Estimates, from a fitted model

Columns: ML-estimated bulk modulus [GPa]; ML-estimated Debye temperature [kelvin]
K2Se2Fe | 23 188
Al0.995Nd0.005HO2 (Pnma, #62) | 150 966
Sn-Ir compound Sn5Ir6 | 170 255
rubidium iridium ruthenium oxide Rb12Ir4RuO16 | 40 204
Zr-Pb-Co compound Zr2PbCo | 110 257
CaO13S4 | 22 309
Sr2Fe2Se2OF2 | 66 273
Ce-Ru-In compound Ce2RuIn8 | 70 208